Machine-learning estimates for known or invented materials (not first-principles results)

With ML-r2SCAN+rVV10 with HSE06 band edges, we obtain for BaO2H2(10-1) on top of TaON(100) a valence band offset (BaO2H2 relative to TaON) of -0.6 eV.
With ML-r2SCAN+rVV10 with HSE06 band edges, we obtain for PbSe(110) on top of WSe2(0001) a valence band offset (PbSe relative to WSe2) of 0.4 eV.
With ML-DFT-r2SCAN, we obtain for Li2BC5 (C2) an electrical resistivity at 300 K of 8 uOhm cm.
With ML-DFT-r2SCAN, we obtain for the (11-20) face of WTl6O12 (R-3) (from the bulk band edges) a valence band maximum below the vacuum level of 6.1 eV.
Calculations on a H interstitial (H_i) in CdMg2Te3 (Cc) with ML-DFT-HSE06 (remark: further charges may be stable) yield a (0/-) charge transition level above the VBM of 1.3 eV.
Calculations on a dilute Sr solute in Au (Fm-3m) with ML-DFT-r2SCAN yield a dissolution energy from the elemental solute of -1.4 eV.
Calculations on Al2O3–HfO2–MgO glass (29 mol% Al2O3, 36.1 mol% HfO2, 34.8 mol% MgO) with ML-r2SCAN+rVV10 (remark: a learned potential made the glass) yield a ΔE_form of -3.3 eV per atom.
Calculations on PdSe2(001) on top of CdGa2O4(100) (Fd-3m) with ML-r2SCAN+rVV10 with HSE06 band edges yield a valence band offset (PdSe2 relative to CdGa2O4) of 2.9 eV.
With ML-DFT-HSE06, we obtain for the (111) face of lead monoxide (Fm-3m) (from the bulk band edges) a valence band maximum below the vacuum level of 4.2 eV.
With ML-r2SCAN+rVV10, we obtain for HfO2–Ga2O3–SnO2 glass (41 mol% HfO2, 20.5 mol% Ga2O3, 38.6 mol% SnO2) (remark: a learned potential made the glass) a ΔE_form of -2.5 eV per atom.
Calculations on the (0001) face of trimeric sulfur trioxide (R3m) with ML-DFT-r2SCAN yield a valence band maximum below the vacuum level of 9.5 eV.
Calculations on As3BrO5 (Pbam) with ML-r2SCAN+rVV10 yield a mh of 2.0 m0.